Machine-learning estimates for possibly hypothetical materials (not simulated directly):

| crystal | space group | system | theory | remark | result |
|---|---|---|---|---|---|
| monolayer ZrNCl on Sn(101) | - | - | ML-r²SCAN+rVV10 | - | unrelaxed work of separation 0.26 J/m² |
| Pt3Sn(111) on Si-ended RuSi(111) (caesium chloride structure) | - | - | ML-r²SCAN+rVV10 | this method failed a lab check | work of separation 3.08 J/m² |
| palladium (Pd) | #225 | isolated S solute atom | ML-DFT-r2SCAN | - | heat of solution from its element 0.29 eV |
| K2SeS4 | Pnma | - | ML-DFT-r2SCAN | - | predicted band gap 1.74 eV |
| IGZO (ZnInGaO$_4$) | #160 | F on the O site | ML-DFT-HSE06 | further charges may be stable | transition level above valence band (+1/0) 3.05 eV |
| Na4MnRhO6 | C2 | - | ML-DFT-HSE06 | - | predicted band gap 1.58 eV |
| amorphous Fe$_{59}$B$_{34}$Ca$_7$ alloy | - | - | ML-DFT-r2SCAN | a learned potential made the glass; the modulus is about 15% above a fully relaxed glass's | Young's modulus 163 GPa |
| strontium trisulfide (SrS$_3$) | #41 | P on the S site | ML-DD-RSH-CAM | further charges may be stable | transition level above valence band (+1/0) 0.34 eV |
| Zr6Al2Se | Fm-3m | - | ML-DFT-HSE06 | - | predicted band gap 0.00 eV |
| V$_2$NaO | #164 | - | ML-DFT-r2SCAN | - | predicted band gap 0.00 eV |
| Os/α-Ga$_2$O$_3$ (11-20) contact | - | - | ML-DFT-r2SCAN | - | interface energy 3.36 J/m² |
| Sc$_3$Th$_2$Zn$_4$Pd$_6$Al$_5$ | #119 | (116) slab | ML-DFT-r2SCAN | - | surface energy 1.47 J/m² |